According to ML-r2SCAN+rVV10, Mg<sub>8</sub>TcSn<sub>7</sub>Sb<sub>16</sub> [P-4] has a formation enthalpy of -0.12 eV per atom.

According to an ML model of a dielectric-dependent hybrid + spin-orbit coupling, the interface of PbHfO<sub>3</sub> with BaZrO<sub>3</sub> grown on KTaO<sub>3</sub>(001) (remark: this method failed a lab check) has a conduction band lineup (BaZrO<sub>3</sub> measured from PbHfO<sub>3</sub>) of 1.18 eV.

According to ML-r2SCAN+rVV10, the (100) surface of YPtAuCd [F-43m] has a WF of 4.31 eV.

According to ML-DFT (r2SCAN), a Mo<sub>3</sub>P/In<sub>2</sub>AsP (110) stack has an interfacial energy per unit area (γ<sub>int</sub>) of 1.11 J/m2.

According to ML-r2SCAN+rVV10, amorphous La<sub>28.3</sub>Pb<sub>14.6</sub>O<sub>57.1</sub> (remark: a learned potential made the glass) has a formation energy per atom (E<sub>form</sub>) of -2.86 eV per atom.

According to ML-hybrid DFT (HSE06), Cs6AuH5 [C2/m] has a predicted E<sub>gap</sub> of 2.79 eV.

According to ML-DFT (r2SCAN), Al<sub>2</sub>Ge<sub>2</sub>O<sub>7</sub> [C2/c] has a static dielectric constant of 7.4.

According to ML-hybrid DFT (HSE06), Li3VO4 [Pmn21] has a predicted E<sub>gap</sub> of 5.79 eV.

At the ML-DFT (r2SCAN) level, BaSiSnS6 [P312] shows a modulus of rigidity of 18.0 GPa.

According to ML-r2SCAN+rVV10 with HSE06 band edges, K (110) bonded to TiO<sub>2</sub> (110) (rutile structure) has a Schottky barrier height for electrons of 0.31 eV.

At the ML-r2SCAN+rVV10 level, FrTiTe<sub>2</sub> [C2/c] shows a bulk modulus B of 14.5 GPa.

According to ML-DFT (r2SCAN), Na4Li8Sn3Ge [P63mc] has a modulus of rigidity of 17.0 GPa.

At the ML-r2SCAN+rVV10 level, Cs<sub>2</sub>HfNiAs<sub>2</sub> [P-4m2] shows a bulk modulus B of 28.2 GPa.

At the ML-DFT (r2SCAN) level, a-Al<sub>2</sub>O<sub>3</sub> with a HfPb metal gate (remark: a learned potential made the glass) shows an ideal work of separation with unrelaxed surfaces of 0.69 J/m2.

According to ML-PBEsol+U, AuEuTeSe<sub>4</sub> [Ama2] (remark: without LO-TO splitting) has a highest phonon wavenumber at q = 0 (without LO–TO splitting) of 219 cm-1.

At the ML-r2SCAN+rVV10 level, amorphous Hf<sub>26.1</sub>Ge<sub>6.4</sub>Sc<sub>1</sub>O<sub>66.5</sub> (remark: a learned potential made the glass) shows a gravimetric density of 8.36 g/cm³.

According to an ML model of a dielectric-dependent hybrid + spin-orbit coupling, the interface of CaSnO<sub>3</sub> with Ba<sub>0.5</sub>Sr<sub>0.5</sub>Hf<sub>0.25</sub>Ti<sub>0.75</sub>O<sub>3</sub> grown on YAlO<sub>3</sub>(001) (remark: this method failed a lab check) has a valence band lineup (CaSnO<sub>3</sub> measured from Ba<sub>0.5</sub>Sr<sub>0.5</sub>Hf<sub>0.25</sub>Ti<sub>0.75</sub>O<sub>3</sub>) of -0.88 eV.

At the ML-HSE06+D3 level, Li<sub>2</sub>ZnSi<sub>2</sub>Te<sub>5</sub> [P-1] shows a predicted E<sub>gap</sub> of 2.10 eV.

According to ML-r2SCAN+rVV10, Fm-3m Ir2P(111) on Immm CsO(010) (remark: this method failed a lab check) has an ideal work of separation of 0.90 J/m2.

According to ML-DFT (r2SCAN), Mg<sub>2</sub>CdS<sub>3</sub> [Pmmm] has an ε<sub>elec</sub> from r2SCAN of 5.01.

According to ML-r2SCAN+rVV10, a neutral vacant Ba site in BaAl<sub>2</sub>S<sub>4</sub> [Cccm] (μ_Ba at the Ba-rich limit) has a formation energy of 8.94 eV.

At the ML-r2SCAN+rVV10 with HSE06 band edges level, R-3m Y2C(0001) on Pmc21 AlInN2(010) [wurtzite (10-10)] (remark: this method failed a lab check) shows a Schottky barrier height for electrons of 0.59 eV.

At the ML-r2SCAN+rVV10 level, the (10-11) surface of CaPb4Se5 [R-3m] shows an ionisation energy of 4.70 eV.

According to ML-DFT (r2SCAN), PdNi$_4$Tm [No. 216] has a ρ(300 K) of 14.9 μΩ cm.